Machine-learning estimates for real and hypothetical materials (not first-principles results)

Within ML-r²SCAN+rVV10, AsLaSSr (R3m) is found to have an in-plane electron effective mass m*ab of 0.37 m_0.
Within ML-r2SCAN, C4Ti3Zr2 (C2/m) is found to have an Im ε_inter at ħω = 0.75 eV of 28.2.
Within ML-r²SCAN+rVV10 shifted to the HSE06 gap, Ga2Sb6Sr5 (Pnma) is found to have a 589 nm refractive index of 3.98.
Within ML-r²SCAN+rVV10, C15H21S2P (P-1) is found to have an energy offset between the first and second valence bands of 0.119 eV.
Dy2S3 (P4_2/nnm) was studied in ML-r²SCAN+rVV10 (remark: 4f levels left out), where its predicted hydrostatic deformation potential of the lowest direct gap (dE/d ln V) equals 3.01 eV.
Within ML-r2SCAN, AgLaSSe (P2_1) (at a temperature of 300 K) is found to have a median vg of heat-carrying phonons of 1.85 km s⁻¹.
Within ML-r2SCAN, Bi3GaN2S3Sb3 (C2/m) is found to have a reflectance at 650 nm of 44.0 %.
V_O⁰ in Fe10O16PSb (P4_12_12) was studied in ML-r2SCAN, where its total magnetic moment difference (cell with one vacancy minus perfect cell) equals -0.027 μB.
Within ML-r²SCAN + SOC, Cl17Ga2Rb3Se2Zn6 (P2_12_12_1) is found to have a conduction band spin splitting parameter αc of 0.0691 eV Å.
Np2S5 (P4/mnc) was studied in ML-r²SCAN+rVV10, where its elastic stiffness C66 equals 52.5 GPa.
Within ML-r²SCAN+rVV10, Ag2Br3Cs (Cmcm) is found to have a total magnetic moment per atom of 0.000 Bohr magnetons per atom.
BiCaZn (P6_3/mmc) was studied in ML-r²SCAN+rVV10, where its E_coh equals 2.75 eV/atom.
Within ML-r2SCAN, Hf2Ni4CaAl (P-3m1) is found to have a Poisson's ratio (μ) of 0.310.
Within ML-r2SCAN, As4Ga4HgSe (P-3) is found to have a maximum phonon gap of 9 cm-1.
Within ML-r2SCAN, Co7La2Sb (P-4m2) is found to have a mean atomic volume of 16.9 Å3/atom.
KPrO2(0001) covered by TlErS2(0001) was studied in ML-r²SCAN+rVV10, where its minimum atom–atom distance between film and substrate equals 2.82 Å.
Within ML-r2SCAN, Y6TaNb2Pd8Pb (P4mm) is found to have an Im ε_inter at ħω = 1.5 eV of 22.1.
Ag2Ga4Zn3 (C2/m) was studied in ML-r2SCAN, where its reflectance at 633 nm equals 80.7 %.
Ag3Ni12V (P4/mmm) was studied in ML-r2SCAN, where its ρλ product along the best axis equals 10.5 ×10⁻¹⁶ Ω m².
a SnSe2(0001)/Cu2O(111) stack, coincidence cell 2 was studied in ML-r²SCAN+rVV10 with HSE06 band edges, where its conduction band offset Ec(film) − Ec(substrate) equals -0.97 eV.
Within ML-r2SCAN, AlMn8Ti3 (Cmcm) is found to have a ħω of the lowest plasmon of 16.7 eV.
Ca2Ge4PdPt3 (P-4m2) was studied in ML-r2SCAN, where its width of the energy range where the principal components of Re ε differ in sign equals 0.000 eV.
Within ML-r2SCAN, Cs2F18Rb4Ti3 (Cm) is found to have a predicted smallest direct gap of 4.86 eV.
Fr2CsMn3F9 (Pm-3m) was studied in ML-r²SCAN+U, where its FM stabilisation energy against the most favourable competing order equals -19 meV per magnetic atom.
Ga3Pt6SiSn5 (P2/m) was studied in ML-r2SCAN, where its B/G ratio equals 3.40.
Within ML-r2SCAN, In2Zn17 (R-3m) is found to have a maximum plasma frequency of 7.14 eV.
BaBi6O (P4/mmm) was studied in ML-r2SCAN, where its Im ε_inter at ħω = 3 eV equals 13.1.
CaGe4Na3O12 (Pm) was studied in ML-r²SCAN+rVV10, where its total magnetic moment per atom equals 0.005 Bohr magnetons per atom.
Within ML-r²SCAN+U+rVV10, F8MnPd (P1) is found to have a FM stabilisation energy against the most favourable competing order of -1 meV per magnetic atom.
Al2CaH2O6Sr (P6_3) was studied in ML-r2SCAN, where its vibrational free energy at 200 K equals 102.5 meV/atom.
Within ML-r²SCAN+rVV10 shifted to the HSE06 gap, C14H6ErClN2O4 (P-1) is found to have a zero-frequency electronic refractive index of 1.90.
Within ML-r2SCAN, AgF11Y2 (I4/mcm) is found to have a longitudinal elastic wave velocity (vl) of 5.76 km s⁻¹.